| compound | functional | remark | volumetric mass density [g/cm^3] |
|---|---|---|---|
| a-Ge43Sb7Te44S6 (at.%) | ML-r2SCAN+rVV10 | a learned potential made the glass | 5.41 |
| a-(SiO2)0.525(HfO2)0.358(B2O3)0.117 | ML-r2SCAN+rVV10 | a learned potential made the glass | 4.28 |